Output of a DFT surrogate for possibly hypothetical materials

We ran ML-r2SCAN+rVV10 with HSE06 band edges on Li on Zn's site in Mg2ZnTe3 (Cc) (in the growth that favours it most) (remark: further charges may be stable) and found that its defect formation energy E^f for a mid-gap Fermi level is 0.0 eV.
When the Bi0.5Y0.5ScO3/SrHfO3 heterojunction on NdScO3(001) is calculated with an ML model of a dielectric-dependent hybrid + SOC (remark: this method failed a lab check), the VBM of Y0.5Bi0.5ScO3 relative to SrHfO3 is 1.4 eV.
When the (10-10) surface of Sc6AuSb2 (P-62m) is calculated with ML-r2SCAN meta-GGA, the electron work function is 3.4 eV.
We ran ML-HSE06 + SOC on the GaSb0.5As0.5/Al0.75Ga0.25As0.75Sb0.25 heterojunction on In0.125Ga0.875As(001) (remark: this method failed a lab check) and found that its CBM of Al0.75Ga0.25As0.75Sb0.25 relative to GaAs0.5Sb0.5 is 0.1 eV.